Q: What does ML-r2SCAN give for monoclinic intermetallic Y4Cr6Bi9 (#12)?
A: The bulk modulus B is 56 GPa.

Q: What does ML-r2SCAN give for orthorhombic intermetallic Co4Ni3 (#71)?
A: The bulk modulus B is 218 GPa.